# Neural-network predictions for real and hypothetical materials (not first-principles results)

CdGeLi₂S₅Zn (I4̄, tetragonal), carriers: both
functional: ML-HSE06 with spin-orbit coupling where it matters, averaged at 300 K, over all directions
mean hole mass in HSE06: 1.14 mₑ

B₄Mo₂TaV (Pm, monoclinic)
functional: ML-r²SCAN
formation energy: -0.71 eV/atom